Surrogate-model predictions

Sr(0001) (P6_3/mmc)/Y5Si3(0001) (P6_3/mcm); estimated r2SCAN+rVV10; work of interfacial separation 1.31 J/m^2